Task: estimate the ML-r²SCAN result for Ra₂ZrPtO₆ in Fm3̄m.
Answer: formation energy -2.61 eV/atom